Crystal & Symmetry & System & Theory & Remark & Result \\
\hline
W$_2$B contact on 6H-SiC(0001) & - & - & ML-r²SCAN with HSE06 band edges & this method failed a lab check & electron barrier 0.95 eV \\
YV2Se2O4 & P3m1 & - & ML-hybrid DFT (HSE06) & - & estimated band gap 0.05 eV \\
TaV$_3$SbO$_9$ & P4bm, #100 & - & ML-r²SCAN+U+rVV10 & - & hole mass 6.5 m_e \\
RbCa$_2$Cl$_5$ & P6$_3$/mcm, #193 & - & ML-r²SCAN+rVV10 & - & hole mass 2.79 m_e \\
monolayer MoS$_2$ in contact with HfSiS & - & - & ML-r²SCAN+rVV10 & - & unrelaxed work of separation 0.30 J/m² \\
a-Zr$_{0.42}$Hf$_{0.33}$Ta$_{0.16}$Al$_{0.09}$O$_{2.035}$ & - & - & ML-r²SCAN+rVV10 & a learned potential made the glass & formation energy -3.54 eV/atom \\
H$_{40}$C$_{21}$Se$_7$I$_6$Br$_2$O$_4$ & Pca2$_1$, #29 & - & ML-r²SCAN+rVV10 & - & mean electron mass 4.3 electron masses \\
Co with Sn in solid solution (750 K) & - & - & ML-DFT (r2SCAN) & - & free energy of segregation to grain boundaries -0.64 eV \\
K$_2$HfO$_3$ & Pnma, #62 & Cr-on-Hf substitution & ML-hybrid DFT (HSE06) & further charges may be stable & transition level above valence band (0/-1) 3.45 eV \\
Sc$_3$Al$_3$B$_2$Se$_{12}$ & P4/mmm, #123 & - & ML-HSEsol & - & energy of formation -1.05 eV per atom \\
BaMgTe$_2$ & Pmmn, #59 & - & ML-hybrid DFT (HSE06) & - & estimated band gap 1.91 eV \\
LuTiIr$_2$SbAs & P-4m2, #115 & - & ML-DFT (r2SCAN) & - & shear modulus 53 GPa \\
a-Ni$_{73}$P$_{27}$ & - & - & ML-DFT (r2SCAN) & a learned potential made the glass; the modulus is about 15% above a fully relaxed glass's & Young's modulus 121 GPa \\
CuRuP8F24 & C2 & - & ML-HSE06+D3 & - & estimated band gap 2.38 eV \\
Rb$_2$HgO$_2$(001) on a BaPdS$_2$(110) substrate & - & - & ML-r²SCAN+rVV10 with HSE06 band edges & - & valence offset (film less substrate) -1.33 eV \\
TiGa$_3$ contact on ZnO(000-1) & - & - & ML-r²SCAN with HSE06 band edges & this method failed a lab check & electron barrier -0.05 eV \\
KSe$_2$ & Cmc2$_1$, #36 & - & ML-hybrid DFT (HSE06) & - & estimated band gap 1.42 eV \\
Pnma Sr2Ge(001) on P21/c As2S3(010) & - & - & ML-r²SCAN+rVV10 with HSE06 band edges & - & valence offset (film less substrate) 1.49 eV \\
PdSnS$_4$ & C2/m, #12 & - & ML-hybrid DFT (HSE06) & - & electronic permittivity 10.2 \\
Mo$_2$GaC(0001)/BaNb$_4$O$_6$(001) interface & - & - & ML-r²SCAN+rVV10 & this method failed a lab check & work of separation 2.32 J/m² \\
amorphous Ga2Mg2O5 on monolayer WS2 & - & - & ML-r²SCAN with hybrid band edges & a learned potential made the glass; this method failed a lab check & electron barrier 1.26 eV \\
Sr3IO6 & R-3 & - & ML-DFT (r2SCAN) & - & hole mass 7.0 m_e \\
OsSi$_4$P$_4$ & P1, #1 & - & ML-DFT (r2SCAN) & - & electronic permittivity by r2SCAN 13.1 \\
NaAgAl$_2$Te$_4$ & I-4, #82 & - & ML-r²SCAN+rVV10 & - & hole mass 0.93 m_e \\
LaPt$_2$ contact on AlGaN$_2$(000-1) & - & - & ML-r²SCAN with HSE06 band edges & this method failed a lab check & electron barrier 2.76 eV \\
TiPt8 on ZnO(000-1) & - & - & ML-DFT (r2SCAN) & - & interface energy 0.91 J/m² \\
YIr contact on GaN(000-1) & - & - & ML-r²SCAN with HSE06 band edges & this method failed a lab check & electron barrier 1.01 eV \\
CsPo(SO$_4$)$_2$ & P-1, #2 & T = 300 K & ML-DFT (r2SCAN) & - & isotopically pure lattice thermal conductivity 0.76 W/(m K) \\
Cu$_2$AcSiSe$_3$S & Cm, #8 & T = 300 K & ML-DFT (r2SCAN) & - & isotopically pure lattice thermal conductivity 1.26 W/(m K) \\
Pt$_3$GaPb$_2$ & P-1, #2 & (01-1)-oriented surface & ML-DFT (r2SCAN) & - & work function 4.21 eV \\
Ti3O3N2 & Amm2 & Al on Ti's site & an ML model of the study of a defect (r²SCAN, against HSE06's band edges) & further charges may be stable & defect's formation energy in mid-gap, under the growth that favours it 1.59 eV \\
Ti(0001)/Rb$_2$TeCl$_6$(111) interface & - & - & ML-r²SCAN+rVV10 & this method failed a lab check & work of separation 2.10 J/m² \\